crystal; space group; case; theory; remark; result
amorphous Fe67Zr18Si15; -; -; ML-r2SCAN; a learned potential made the glass; density 7.0 g/cc
CaZnSi2O6; C2/c; Li on Ca's site; ML-HSE06; further charges may be stable; (0/-1) CTL above the VBM 0.7 eV
sodium magnesium gadolinium oxide (Na₃Mg₃GdO₈); R-3m, no. 166; -; ML-r2SCAN; -; CBM effective mass 0.9 mₑ
As₂Te₃(201) on top of ThO₂(111); -; -; ML-r²SCAN+rVV10 with HSE06 band edges; -; valence-band offset (As₂Te₃ minus ThO₂) 1.8 eV
Pm-3m Mg3NF3(100) on Fm-3m Li2O(111); -; -; ML-r²SCAN+rVV10 with HSE06 band edges; -; valence-band offset (Mg₃NF₃ minus Li₂O) 0.2 eV
CuZn(110)/1L SnSe contact; -; -; ML-r²SCAN+rVV10 with HSE06 band edges; this method failed a lab check; n-type barrier height 0.8 eV
hafnium zirconium nitride (HfZr₄N); Cmm2, no. 35; -; ML-PBEsol; -; modulus of elasticity in shear 63 GPa
H₁₅C₁₅N₁₁O₆; P2₁, no. 4; -; ML-r²SCAN+rVV10, quasi-harmonic to first order; -; average linear CTE at room temperature (r2SCAN) 22 ×10⁻⁶ K⁻¹
Ag₂MgSiTe₄; P-6, no. 174; temperature: 300; ML-r²SCAN+rVV10; -; isotropic average of the lattice thermal conductivity tensor at room temperature without isotopic disorder (phonon Boltzmann equation, r2SCAN meta-GGA) 0.7 W m-1 K-1
(20-1)-oriented ScSnSbS₅ surface; C2/m, no. 12; from the bulk band edges; ML-r²SCAN+rVV10; -; IP 5.7 eV
Zr6NiZn2; P-62m; -; ML-r2SCAN; -; intraband plasma frequency 3.2 eV
CaF₂(110) on top of Li₃NbO₄(110); -; -; ML-r²SCAN+rVV10 with HSE06 band edges; -; valence-band offset (CaF₂ minus Li₃NbO₄) -2.4 eV
CsCu₈Ag₇As₈O₃₂; P2₁/c, no. 14; -; ML-r²SCAN+U+rVV10; -; predicted VBM–CBM gap 1.5 eV
TlSbO3; P-1; (010) surface; ML-r²SCAN+D4; -; IP 5.6 eV
ScSb(100)/AlSb(110) stack; -; -; ML-r²SCAN+rVV10 with HSE06 band edges; this method failed a lab check; n-type barrier height 1.0 eV
K₅GaSb₃O₁₀; P-1, no. 2; -; ML-r²SCAN+U; -; hole eff. mass 5 mₑ